# Predictions of a model fitted to DFT for materials that may not exist (not first-principles results)

ML-r²SCAN run on Ca4MgAl2 (R-3m), (11-26)-oriented surface finished: work function φ = 2.89 eV